ML estimates for possibly hypothetical materials:

[ML-r²SCAN] orthorhombic Mo4P5Sc2 (space group Ibam): plasma frequency = 2.2 eV
[ML-DD-RSH-CAM] orthorhombic Se3Sn2Sr (space group Pmc21), point defect Sr_Se (remark: further charges may be stable): transition level above valence band (+1/0) = 0.8 eV